Calculated results with some random noise added

We ran approximate DFT-HSE06 on a nearest-neighbor F_O–Li_Ga pair in beta-Ga2O3 (C2/m) and found that its pair binding energy (neutral defects, isolated defects minus complex) is 4.27 eV.